Machine-learning estimates, not calculations

ML-DFT-HSE06 gives the O_{S}–Ca_{W} center in 2H-tungsten disulfide (remark: shallow levels aren't counted) a transition level above valence band (-1/-2) of 0.66 eV. estimated DFT-HSE06 gives O on C's site next to interstitial Ni in C (Fd-3m) (remark: shallow levels aren't counted) a transition level above valence band (0/-1) of 3.43 eV.